Machine-learning estimates, not calculations

zinc-blende ZnTe, nearest-neighbor pair of P replacing a Te atom and C in place of one Zn atom
functional: estimated HSE06
reaction energy gain for C_Zn(0) + P_Te(-1) → C_Zn–P_Te(-1): 0.36 eV

zinc-blende GaAs, Sn_Ga-O_i complex
functional: ML-estimated HSE06
Fermi-level-dependent binding energy at the conduction band's bottom: 0 eV

alpha-Al2O3 in R-3c, Fe on Al's site next to Hf on Al's site
functional: ML-predicted HSE06
pair binding energy for a Fermi level at the conduction band's bottom: 0.7 eV

silicon, copper atom at an interstitial site beside a Se_Si substitution
functional: ML-HSE06
binding energy with the Fermi level at the conduction band's bottom: 0.78 eV

monoclinic HfO2, C_Hf-Ni_Hf pair
functional: ML-predicted HSE06
neutral-state association energy: 0.97 eV

α-quartz SiO2, complex of boron on the silicon site and an iron interstitial
functional: estimated HSE06
binding energy (positive if they attract) (between neutral defects): 4.28 eV

4H-SiC, nearest-neighbor pair of a Cu atom at an interstitial site and Ge substituting for Si
functional: ML-HSE06
neutral-state association energy: 0.05 eV

bulk hexagonal BN, Ca on B's site next to F on N's site
functional: estimated HSE06
binding energy with pair and constituents neutral: 5.11 eV

C in Fd-3m, boron replacing a carbon atom next to a Mn_i interstitial
functional: surrogate HSE06
pair binding energy for a Fermi level at the conduction band's bottom: 0.23 eV

β-Ga2O3, one N atom in place of a host O atom next to the F_i defect
functional: ML-estimated HSE06
energy lowering upon pairing, N_O(+2) + F_i(0) → N_O–F_i(+2): 1.63 eV

wurtzite GaN, Si occupying one N site in the first coordination shell of Cd on the Ga sublattice
functional: ML-estimated HSE06
charge-conserving binding energy for Cd_Ga(+1) + Si_N(+3) → Cd_Ga–Si_N(+4): 4.73 eV

monoclinic ZrO2 in P21/c, W at a site normally held by Zr with a single Ca atom replacing Zr as its nearest neighbour
functional: surrogate HSE06
binding energy (attraction positive) for Ca_Zr(-2) + W_Zr(+1) → Ca_Zr–W_Zr(-1): 0.62 eV

B3 AlAs, I_As-V_As pair
functional: ML-estimated HSE06
binding energy evaluated at mid-gap: 0.72 eV

zinc-blende InP, Y on In's site next to interstitial H
functional: surrogate HSE06
fixed-charge binding energy for Y_In(0) + H_i(-1) → Y_In–H_i(-1): 0.26 eV

β-Si3N4, nearest-neighbor pair of a H interstitial and interstitial Be
functional: ML-predicted HSE06
neutral-state association energy: 2.25 eV

zinc-blende ZnS in F-43m, Mo replacing a Zn atom paired with interstitial Co
functional: ML-HSE06
binding energy of the complex formed via Mo_Zn(+1) + Co_i(+1) → Mo_Zn–Co_i(+2): -0.23 eV